{"compound": "tetragonal Be2AlP5", "space_group": "I-4", "system": "Al vacancy hopping, ion charge: 3, path: the easiest", "method": "ML-HSE06 on a learned potential's paths", "migration barrier [eV]": 2.16}
{"compound": "cubic Nb3Os", "space_group": "Pm-3n", "system": "Nb vacancy hopping, path: the easiest", "method": "ML-r2SCAN on a learned potential's paths", "migration barrier [eV]": 0.76}
{"compound": "BaBi2O6", "space_group": "P-31m", "system": "Ba migration by the interstitial mechanism, charge: 2, path: the easiest", "method": "ML-HSE06 on a learned potential's paths", "migration barrier [eV]": 0.85}
{"compound": "orthorhombic BaCuSrS3", "space_group": "Cmcm", "system": "Cu hopping between interstitial positions, ion charge: 1, path: the easiest", "method": "ML-HSE06 on a learned potential's paths", "migration barrier [eV]": 0.39}